Surrogate-model predictions

Q: What does ML-r²SCAN+rVV10 give for I4/mmm Pa(110) on Fm-3m K2Te(111) (remark: this method failed a lab check: work of separation)?
A: The work of separation W_sep is 0.74 J/m2.

Task: estimate the ML-r²SCAN+rVV10 result for Cmcm ScGe(111) on Fm-3m Rh(111).
Answer: work of separation W_sep 3.82 J/m2